ML estimates for known or invented materials.

| formula | functional | remark | n-type Schottky barrier height [eV] |
|---|---|---|---|
| TmMg(110) [Pm$\bar{3}$m]/ZnGa$_{2}$O$_{4}$(100) [Fd$\bar{3}$m] contact | ML-r2SCAN+rVV10 with HSE06 band edges | this method failed a lab check; 4f levels left out | 0.22 |
| In(110) [I4/mmm]/Rb$_{2}$Te(111) [Fm$\bar{3}$m] contact | ML-r2SCAN+rVV10 with HSE06 band edges | this method failed a lab check | 0.83 |
| Ti(10$\bar{1}$0) [P6$_{3}$/mmc]/NaScO$_{2}$(10$\bar{1}$4) [R$\bar{3}$m] contact | ML-r2SCAN+rVV10 with HSE06 band edges | this method failed a lab check | 1.17 |
| Ti$_{5}$Al$_{2}$C$_{3}$(0001) [R$\bar{3}$m]/GaN(0001)B [P6$_{3}$mc] contact, fit 3 | ML-r2SCAN+rVV10 with HSE06 band edges | this method failed a lab check | 0.37 |
| P63/mmc PdTe(10-10) on Cmcm YBO3(100) | ML-r2SCAN+rVV10 with HSE06 band edges | this method failed a lab check | 4.26 |
| In(001) [I4/mmm]/LaGaO$_{3}$(001) [Pnma] contact | ML-r2SCAN+rVV10 with HSE06 band edges | this method failed a lab check | 1.68 |
| Ti(10$\bar{1}$0) [P6$_{3}$/mmc]/RuAs$_{2}$(010) [Pnnm] contact | ML-r2SCAN+rVV10 with HSE06 band edges | this method failed a lab check | 0.00 |
| Fe(100) [Im$\bar{3}$m]/Ba$_{4}$As$_{2}$O(001) [I4/mmm] contact | ML-r2SCAN+rVV10 with HSE06 band edges | this method failed a lab check | -0.08 |
| Fm-3m ZrC(100) on P3121 AlAsO4(0001) | ML-r2SCAN+rVV10 with HSE06 band edges | this method failed a lab check | 1.54 |
| Pm-3m YPd3(110) on Pm-3m BaSnO3(100) | ML-r2SCAN+rVV10 with HSE06 band edges | this method failed a lab check | -0.48 |
| ZrSi(010) [Cmcm]/ZnO(10$\bar{1}$0) [P6$_{3}$mc] contact | ML-r2SCAN+rVV10 with HSE06 band edges | this method failed a lab check | -0.06 |
| NiSi$_{2}$(111) [Fm$\bar{3}$m]/BaSiO$_{3}$(001) [P2$_{1}$2$_{1}$2$_{1}$] contact | ML-r2SCAN+rVV10 with HSE06 band edges | this method failed a lab check | 1.80 |
| Ni$_{2}$Si(001) [Pnma]/ZnIn$_{2}$Te$_{4}$(100) [I$\bar{4}$] contact | ML-r2SCAN+rVV10 with HSE06 band edges | this method failed a lab check | 0.93 |
| LaRh$_{2}$(111) [Fd$\bar{3}$m]/ZrS$_{3}$(001) [P2$_{1}$/m] contact | ML-r2SCAN+rVV10 with HSE06 band edges | this method failed a lab check | 0.13 |
| Fm-3m Ca(100) on Pbam PbZrO3(011) | ML-r2SCAN+rVV10 with HSE06 band edges | this method failed a lab check | 0.20 |
| Mg(10$\bar{1}$1) [P6$_{3}$/mmc]/Li$_{3}$TaO$_{4}$(001) [C2/c] contact | ML-r2SCAN+rVV10 with HSE06 band edges | this method failed a lab check | 1.17 |